Calculated results with some random noise added

We ran approximate HSE on the F_O–H_i pair in hafnia (HfO2) [No. 29] and found that its (0/2-) level relative to the valence band maximum is 5.11 eV. When C_Al in alpha-aluminum oxide is calculated with approximate HSE, the (2+/+) level relative to the valence band maximum is 0.73 eV. We ran approximate r²SCAN on Si_i diffusion in aluminum nitride (AlN) [No. 186] (wurtzite, charge state 0) and found that its migration barrier within the (0 0 1) plane is 0.52 eV. We ran approximate HSE on the Al_Zr–v_O pair in monoclinic zirconium dioxide and found that its (+/0) level relative to the valence band maximum is 4.76 eV. We ran approximate HSE on the P_Ge–O_i pair in zincblende SiGe (chemically ordered alloy) and found that its pairing energy (EF at the VBM, isolated defects minus complex) is 0.1 eV. When the Be_Ga–C_As pair in cubic gallium arsenide is calculated with approximate HSE, the pairing energy (EF at the CBM, isolated defects minus complex) is -0.16 eV. When the As_Si–Zn_Si pair in diamond cubic silicon [No. 227] is calculated with approximate HSE, the pairing energy (neutral defects, isolated defects minus complex) is 1.41 eV. When Be migration by the interstitial mechanism in SiO2 [P3221] (α-quartz, charge +2) is calculated with approximate HSE, the migration energy (Em) parallel to [0 0 1] is 0.59 eV. When the Bi_Ge–Si_Ge pair in diamond-cubic germanium [No. 227] is calculated with approximate HSE, the pairing energy (neutral defects, isolated defects minus complex) is -0.21 eV. When the Al_In–N_O pair in bixbyite indium(III) oxide [No. 206] is calculated with approximate HSE, the pairing energy (Al_In[0] + N_O[-] ⇌ (Al_In–N_O)[-], isolated defects minus complex) is -0.07 eV. When the Ge_C–P_C pair in diamond (carbon) is calculated with approximate HSE, the pairing energy (Ge_C[0] + P_C[+] ⇌ (Ge_C–P_C)[+], isolated defects minus complex) is -1.46 eV. When the Mg_Ti–Sc_Ti pair in tetragonal STO is calculated with approximate HSE (remark: sensitive to the host's soft mode; the perfect host can distort, which the reference lacks; Mg_Ti–Sc_Ti(0) has rearranged away from the named sites; the host may rearrange around Mg_Ti–Sc_Ti(0); the host may rearrange around Mg_Ti(0)), the pairing energy (Fermi level at the host's own trapped hole's level, isolated defects minus complex) is 0.08 eV. We ran approximate HSE on Ta migration by the interstitial mechanism in BN [P63/mmc] (hexagonal, charge +2, unpaired electrons: 3) and found that its migration barrier within the (0 0 1) plane is 1.66 eV. When the C_N–Cd_Ga pair in wurtzite gallium nitride is calculated with approximate HSE, the pairing energy (neutral defects, isolated defects minus complex) is 0.88 eV. We ran approximate HSE on the Zr_La–O_i pair in hexagonal lanthana [No. 164] and found that its pairing energy (Zr_La[+] + O_i[0] ⇌ (Zr_La–O_i)[+], isolated defects minus complex) is 0.59 eV. When Sb_i diffusion in silicon nitride (Si3N4) [No. 176] (β-phase, charge state -1) is calculated with approximate r²SCAN, the migration energy (Em) parallel to [0 0 1] is 0.14 eV.